Values estimated by a neural network for possibly hypothetical materials:

With ML-r2SCAN, we obtain for Ti5RuIn4 in P4/mmm an Im ε_inter at ħω = 3 eV of 16.0. Calculations on Ca4Pr3Al3Zn3Te8Se8 in P1 with ML-r²SCAN+rVV10 yield a bulk modulus of 41 GPa. With ML-r2SCAN, we obtain for Ir3Ga4Al2 in C2/m a reflectivity at the dip of 40.3 %. Calculations on BaPbSiS4 in P2_1/m with ML-r²SCAN shifted to the HSE06 gap with spin–orbit coupling yield a maximum theoretical PV efficiency for a 0.5-micrometer-thick absorber (direct absorption only) of 3.7 %.